Machine-learned estimates follow: all values approximate what the named method would give, and none is a calculation or measurement. Some random noise has been added.

Density functional theory with ML-estimated HSE06 puts the pair dissociation energy (energy needed to split the neutral pair into isolated neutral defects) for the As_Ge substitutional defect and interstitial Cr on neighbouring sites in Ge at about 0.7 eV.
The entry for SiGe (F-43m) with Na at a site normally held by Ge sitting right next to one Co atom in an interstitial position records the ML-estimated HSE06 binding energy (cost of moving the two defects far apart, all species neutral) as 2.7 eV.
This section concerns the defect in Si made by adding Nb at an interstitial site to a vacant site bordered by four Be in substitutional positions, whose trap binding energy (last interstitial only, all species neutral, positive if trapped) in ML-estimated HSE06 is 2.36 eV.
For reference, the ML-estimated HSE06 pairwise binding energy for the nearest-neighbour configuration of the Sb_Si substitutional defect and Au on the Si sublattice in SiGe, ordered as zinc blende (the real alloy is random) (remark: all defects neutral) is 1.26 eV.
For a system consisting of a complex of a single Hf atom replacing Si and substitutional Re on the Ge site at nearest-neighbour separation in SiGe, the ML-estimated HSE06 binding energy (energy released when two neutral defects form a neutral pair) is 1.5 eV.
Note on the nearest-neighbour pair of the Nb_Si substitutional defect and one Nb atom in an interstitial position in Si: neutral complex binding energy with ML-estimated HSE06 is 1.87 eV.
As for one Se atom in place of a host Ge atom and Ta on the Ge sublattice on neighbouring sites in Ge, the neutral complex binding energy with ML-estimated HSE06 comes out at 1.6 eV.
The ML-estimated HSE06 number for the interstitial detachment energy (cost of moving the added interstitial far from the cluster, all species neutral) of one Ti atom in an interstitial position attached to a monovacancy with two Bi substituted in its first shell in silicon is about 1.9 eV.
The short answer is that the ML-estimated HSE06 neutral-pair binding energy for a single Si vacancy paired with Ta occupying one Si site at nearest-neighbour distance in SiGe is 3.13 eV.
Entry for the vacancy-centred Ge2Sn2V cluster in silicon: ML-estimated HSE06 cluster binding energy (isolated neutral vacancy and dopants minus the neutral cluster) = 2.52 eV.
